Values estimated by a neural network for known or invented materials (not simulated directly)

Co5SiP2 in I-4m2, neutral vacant Si site, under silicon-rich conditions
functional: ML-r2SCAN
formation energy: 2.1 eV

amorphous YSiMgOx (Y:Si:Mg = 53:35:12)
functional: an ML model of a learned potential
density: 4.1 g/cm^3

Rb2SeOF4 in P-3m1
functional: ML-r2SCAN
electron effective mass m*: 2.3 m_e

CaMn2Co5 in R3m
functional: ML-r2SCAN
intrinsic resistivity at 300 K: 28 uOhm cm

ThMn12-type YCo12(102)
functional: ML-r2SCAN
electron work function: 4.1 eV

KAlF4(001)/MgPd(111) interface
functional: ML-r2SCAN+rVV10
remark: this method failed a lab check
interfacial work of separation: 0.3 J/m²

amorphous ZrHfAlOx (Zr:Hf:Al = 71:17:12)
functional: ML-r2SCAN+rVV10
remark: a learned potential made the glass
density: 6.0 g/cm^3

CuGeAsP(10-12) in P-6m2
functional: ML-r2SCAN+rVV10
surface energy per unit area: 0.8 J/m²

Ca2Mn4GaGe3 in Pc
functional: ML-r2SCAN
bulk modulus B_0: 63 GPa

Sn(110)/LiGa(111) interface, coincidence cell 2
functional: ML-r2SCAN+rVV10
remark: this method failed a lab check
interfacial work of separation: 1.1 J/m²

CrRh3O6 in R-3
functional: ML-r2SCAN
effective mass of holes: 5 m_e

TiAlN2(001) [rock salt (100)]/Si(110) interface
functional: ML-r2SCAN+rVV10
remark: this method failed a lab check
interfacial work of separation: 2.1 J/m²